Learned estimates of DFT results for real and hypothetical materials (not first-principles results):

We ran ML-r2SCAN+U on GdCoB2O6 in R3 and found that its predicted band gap is 2.47 eV.

When AgAl3As2Te2 in C2 is calculated with ML-HSE06+D3, the predicted band gap is 1.86 eV.

We ran ML-HSE06+SOC on the interface of In0.75Al0.25P with In0.875Al0.125As0.9375P0.0625, coherently strained to (001)-oriented GaAs (remark: this method failed a lab check) and found that its hole barrier from the first layer into the second layer is -0.71 eV.

When the interface of SrSnO3 with SrZrO3, coherently strained to (001)-oriented Ba0.5Ca0.5ZrO3 is calculated with an ML model of a dielectric-dependent hybrid+SOC (remark: this method failed a lab check), the hole barrier from the first layer into the second layer is -0.06 eV.